Within ML-r2SCAN meta-GGA, N4Sc2TaTi (space group R3m, #160) is found to have a mean interband ε″ (800–2500 nm) of 23.
As4Ba3Cu4 (space group P-3m1, #164) was studied in ML-r2SCAN meta-GGA, where its mean interband ε″ (800–2500 nm) equals 8.
Within ML-r²SCAN+rVV10, BiMgSnY (space group Pmmm, #47) is found to have a mean interband ε″ (800–2500 nm) of 29.
CuNi2ScSnZn2 (space group Fm-3m, #225) was studied in ML-r²SCAN+rVV10, where its mean interband ε″ (800–2500 nm) equals 30.
Ca3SrY (space group Cmm2, #35) was studied in ML-r2SCAN meta-GGA, where its mean interband ε″ (800–2500 nm) equals 32.
Within ML-r2SCAN meta-GGA, Al2Ni7Sc3 (space group R-3m, #166) is found to have a mean interband ε″ (800–2500 nm) of 50.
Within ML-r2SCAN meta-GGA, Sc2MgIn4Cu3 (space group P-4m2) is found to have a mean interband ε″ (800–2500 nm) of 34.
Within ML-r2SCAN meta-GGA, Au2NbV2 (space group I4/mmm, #139) is found to have a mean interband ε″ (800–2500 nm) of 39.
Within ML-r2SCAN meta-GGA, Sr4Co3Mn16 (space group P4/mmm) is found to have a mean interband ε″ (800–2500 nm) of 29.
Within ML-r2SCAN meta-GGA, GaZn8 (space group I4/mmm, #139) is found to have a mean interband ε″ (800–2500 nm) of 35.
CuNiW2 (space group I4/mmm, #139) was studied in ML-r2SCAN meta-GGA, where its mean interband ε″ (800–2500 nm) equals 51.
CaPd3Ga5 (space group Cmcm) was studied in ML-r2SCAN meta-GGA, where its mean interband ε″ (800–2500 nm) equals 48.
Within ML-r2SCAN meta-GGA, CaPdY (space group P4/nmm, #129) is found to have a mean interband ε″ (800–2500 nm) of 26.
Within ML-r2SCAN meta-GGA, Mg7Sc8Cu4Si (space group P4/mmm) is found to have a mean interband ε″ (800–2500 nm) of 40.
Within ML-r2SCAN meta-GGA, Au3Mg4Ni (space group Pmm2, #25) is found to have a mean interband ε″ (800–2500 nm) of 36.
Within ML-r2SCAN meta-GGA, AlBa3Bi2O9 (space group P-3m1, #164) is found to have a mean interband ε″ (800–2500 nm) of 1.
BaMgAlGaPt2 (space group Cmc21) was studied in ML-r2SCAN meta-GGA, where its mean interband ε″ (800–2500 nm) equals 36.
LaTiAu2Ge4 (space group P4mm) was studied in ML-r2SCAN meta-GGA, where its mean interband ε″ (800–2500 nm) equals 41.
Within ML-r2SCAN meta-GGA, B5CN4 (space group P-6m2, #187) is found to have a mean interband ε″ (800–2500 nm) of 3.
Within ML-r2SCAN meta-GGA, YSc3Ru2 (space group P4/mmm) is found to have a mean interband ε″ (800–2500 nm) of 31.
Within ML-r2SCAN meta-GGA, LaSe2Th (space group R-3m, #166) is found to have a mean interband ε″ (800–2500 nm) of 11.
Within ML-r2SCAN meta-GGA, PtRu4Zn3 (space group Pmmm, #47) is found to have a mean interband ε″ (800–2500 nm) of 58.
Within ML-r2SCAN meta-GGA, YAg6Si4 (space group P-6m2) is found to have a mean interband ε″ (800–2500 nm) of 42.
IrSb4Sc3 (space group R3, #146) was studied in ML-r2SCAN meta-GGA, where its mean interband ε″ (800–2500 nm) equals 26.